Estimated by a model fitted to DFT

When P4/mbm Ta3B2(100) on P63/mmc Zn(10-10) is calculated with ML-estimated r2SCAN+rVV10, the interface separation energy is 3.24 J/m2.
When TaN(11-20) (P-6m2) on TiAl3(001) is calculated with ML-estimated r2SCAN+rVV10, the interface separation energy is 3.79 J/m2.
When Ba2NF(0001) on Li3Sb(111) is calculated with ML-estimated r2SCAN+rVV10, the interface separation energy is 0.69 J/m2.
When InGaSb2(112) [zincblende (110)] on CuCl(110) is calculated with ML-estimated r2SCAN+rVV10, the interface separation energy is 0.35 J/m2.
When Ir(100) on tetragonal HfO2(001) is calculated with ML-estimated r2SCAN+rVV10 (remark: this method failed a lab check: work of separation), the interface separation energy is 1.66 J/m2.
We ran ML-estimated r2SCAN+rVV10 on Ni3Ge(111) on Ag(111) and found that its interface separation energy is 2.61 J/m2.
When ScPt(110) on Zn(0001) is calculated with ML-estimated r2SCAN+rVV10, the interface separation energy is 2.07 J/m2.
We ran ML-estimated r2SCAN+rVV10 on Ni2In3(10-10) on HfRu(111) and found that its interface separation energy is 3.77 J/m2.
We ran ML-estimated r2SCAN+rVV10 on Nb3Se4(10-10) on Nb(100) and found that its interface separation energy is 2.26 J/m2.
When Zr3AlN(001) on Ta5Si3(101) is calculated with ML-estimated r2SCAN+rVV10, the interface separation energy is 4.14 J/m2.
When Fm-3m NiSi2(111) on Pnma IrSi(101) is calculated with ML-estimated r2SCAN+rVV10, the interface separation energy is 2.71 J/m2.
When MoP(10-10) on Ni3Si(110) is calculated with ML-estimated r2SCAN+rVV10, the interface separation energy is 4.09 J/m2.